Surrogate-model predictions

At the estimated r²SCAN level, Ga migration by the interstitial mechanism in ZrO2 (P42/nmc) (tetragonal, charge +3) shows a migration barrier of 1.91 eV.